According to ML-r²SCAN, amorphous Al31As18S51 (remark: a learned potential made the glass) has a static dielectric constant of 9.1.
At the ML-r²SCAN level, amorphous Ti43P4S30Te23 (remark: a learned potential made the glass) shows a static dielectric constant of 22.9.
At the ML-r²SCAN level, amorphous Zr43Nb42Bi15 oxide (remark: a learned potential made the glass) shows a static dielectric constant of 24.1.
According to ML-r²SCAN, amorphous As25Se18S57 (remark: a learned potential made the glass) has a static dielectric constant of 7.6.
At the ML-r²SCAN level, a-Hf0.47Y0.23La0.15Si0.15O1.81 (remark: a learned potential made the glass) shows a static dielectric constant of 17.5.
According to ML-r²SCAN, amorphous Si0.4Mg0.39B0.21O1.373N0.088 (remark: a learned potential made the glass) has a static dielectric constant of 6.42.
At the ML-r²SCAN level, amorphous Sb10In9Te81 (remark: a learned potential made the glass) shows a static dielectric constant of 39.0.
At the ML-r²SCAN level, amorphous Zr87Ni13 oxide (remark: a learned potential made the glass) shows a static dielectric constant of 23.4.
At the ML-r²SCAN level, amorphous Si19B32C25H24 (at.%, 1.909 g/cm3) (remark: a learned potential made the glass) shows a static dielectric constant of 9.3.
According to ML-r²SCAN, amorphous Nb17Te32Se51 (remark: a learned potential made the glass) has a static dielectric constant of 20.1.
At the ML-r²SCAN level, amorphous (Al2O3)0.85(Ta2O5)0.15 (remark: a learned potential made the glass) shows a static dielectric constant of 10.1.
At the ML-r²SCAN level, amorphous La84Hf16 oxide (remark: a learned potential made the glass) shows a static dielectric constant of 25.9.
According to ML-r²SCAN, amorphous Y53Al21Ta14Si12 oxide (remark: a learned potential made the glass) has a static dielectric constant of 15.1.
At the ML-r²SCAN level, amorphous B0.67Hf0.17La0.16O1.295N0.193 (remark: a learned potential made the glass) shows a static dielectric constant of 10.2.
According to ML-r²SCAN, amorphous As44Te48S8 (remark: a learned potential made the glass) has a static dielectric constant of 23.1.
According to ML-r²SCAN, amorphous Pb48Zr28Al24 oxide (remark: a learned potential made the glass) has a static dielectric constant of 18.8.
According to ML-r²SCAN, amorphous Ge26Sb39Se35 (remark: a learned potential made the glass) has a static dielectric constant of 29.1.
At the ML-r²SCAN level, amorphous (SnO2)0.55(GeO2)0.392(Al2O3)0.058 (remark: a learned potential made the glass) shows a static dielectric constant of 11.7.
According to ML-r²SCAN, amorphous Sn45La40Zn8Mg7 oxide (remark: a learned potential made the glass) has a static dielectric constant of 18.3.
At the ML-r²SCAN level, amorphous (HfO2)0.624(Al2O3)0.274(ZrO2)0.102 (remark: a learned potential made the glass) shows a static dielectric constant of 15.3.
At the ML-r²SCAN level, amorphous B66Cu34 oxynitride with 50% N (remark: a learned potential made the glass) shows a static dielectric constant of 7.35.
At the ML-r²SCAN level, amorphous Si0.67Ba0.28Zr0.05O1.209N0.341 (remark: a learned potential made the glass) shows a static dielectric constant of 9.4.
At the ML-r²SCAN level, amorphous Ge14As18Se57S11 (remark: a learned potential made the glass) shows a static dielectric constant of 8.6.
At the ML-r²SCAN level, amorphous Si48H52 (at.%, 1.790 g/cm3) (remark: a learned potential made the glass) shows a static dielectric constant of 8.2.
At the ML-r²SCAN level, amorphous Si41N48C11 at 2.938 g/cm³ (remark: a learned potential made the glass) shows a static dielectric constant of 8.9.
At the ML-r²SCAN level, amorphous Si86Sr14 oxide (remark: a learned potential made the glass) shows a static dielectric constant of 5.29.
At the ML-r²SCAN level, amorphous (SiO2)0.58(ZrO2)0.42 (remark: a learned potential made the glass) shows a static dielectric constant of 8.9.
At the ML-r²SCAN level, amorphous P3Ge70S27 (remark: a learned potential made the glass) shows a static dielectric constant of 21.8.
According to ML-r²SCAN, amorphous As34Ga20Sb46 (remark: a learned potential made the glass) has a static dielectric constant of 26.4.
At the ML-r²SCAN level, amorphous (In2O3)0.429(SnO2)0.486(ZnO)0.086 (remark: a learned potential made the glass) shows a static dielectric constant of 15.7.
According to ML-r²SCAN, amorphous Sb6Te16Se78 (remark: a learned potential made the glass) has a static dielectric constant of 15.4.
At the ML-r²SCAN level, amorphous Ge16Te65Se15S4 (remark: a learned potential made the glass) shows a static dielectric constant of 23.7.